Machine-learning estimates, not calculations

- polar orthorhombic HfO2, P substituting for Hf next to substitutional Y on the Hf sublattice: estimated HSE06 E_B (neutral) 4.38 eV